# Machine-learning estimates (not calculations)

## tetragonal TiTaCu2 (space group P4/mmm)
ML-DFT (r2SCAN) results
remark: without LO-TO splitting
top zone-centre optical mode: 265 cm⁻¹

## hexagonal NaCrTe2 (space group P63/mmc)
ML-DFT (r2SCAN) results
remark: without LO-TO splitting
top zone-centre optical mode: 239 cm⁻¹

## tetragonal BaSrY2S5 (space group P4/mmm)
ML-r²SCAN+rVV10 results
remark: without LO-TO splitting
top zone-centre optical mode: 369 cm⁻¹

## monoclinic PdAs2 (space group C2/c)
ML-DFT (r2SCAN) results
remark: without LO-TO splitting
top zone-centre optical mode: 271 cm⁻¹

## monoclinic AgAl(SBr4)2 (space group C2/m)
ML-DFT (r2SCAN) results
remark: without LO-TO splitting
top zone-centre optical mode: 489 cm⁻¹

## Rb4NaLiRh2F12 (space group P-1)
ML-DFT (r2SCAN) results
remark: without LO-TO splitting
top zone-centre optical mode: 573 cm⁻¹

## cubic Cs2Hf7N10 (space group Fd-3m)
ML-DFT (r2SCAN) results
remark: without LO-TO splitting
top zone-centre optical mode: 800 cm⁻¹

## BaPtSe3 (space group P63mc)
ML-DFT (r2SCAN) results
remark: without LO-TO splitting
top zone-centre optical mode: 240 cm⁻¹

## triclinic C14H12ClNO3 (space group P-1)
ML-r²SCAN+rVV10 results
remark: without LO-TO splitting
top zone-centre optical mode: 3155 cm⁻¹

## triclinic CdInAgHgSe2S2 (space group P-1)
ML-r²SCAN+rVV10 results
remark: without LO-TO splitting
top zone-centre optical mode: 304 cm⁻¹

## monoclinic Zn8O7 (space group Cm)
ML-DFT (r2SCAN) results
remark: without LO-TO splitting
top zone-centre optical mode: 564 cm⁻¹

## Hf3Ti9Sb16Pt16 (space group I-42m)
ML-DFT (r2SCAN) results
remark: without LO-TO splitting
top zone-centre optical mode: 282 cm⁻¹

## InAlWO6 (space group P-31c)
ML-DFT (r2SCAN) results
remark: without LO-TO splitting
top zone-centre optical mode: 840 cm⁻¹

## La2WO6 (space group P31c)
ML-r²SCANh results
remark: without LO-TO splitting
top zone-centre optical mode: 865 cm⁻¹

## orthorhombic SbCrS3 (space group Pnma)
ML-DFT (r2SCAN) results
remark: without LO-TO splitting
top zone-centre optical mode: 364 cm⁻¹

## orthorhombic Cu3AlP2 (space group Pna21)
ML-r²SCAN+rVV10 results
remark: without LO-TO splitting
top zone-centre optical mode: 424 cm⁻¹